Estimated by a model fitted to DFT

polar orthorhombic HfO2, complex of phosphorus substituting for oxygen and titanium substituting for hafnium | ML-HSE06 | binding energy (positive if they attract) (Fermi level at the conduction band's bottom): -0.07 eV